# Machine-learning estimates for materials that may not exist (not simulated directly)

Ca<sub>2</sub>YMg<sub>2</sub> [P4/mbm, tetragonal] by ML-DFT (r2SCAN) -> spectral reflectance R(λ) at 650 nm 70 %